## LiHTiSe3 in C2/c
ML-HSE results
estimated band gap: 1.13 eV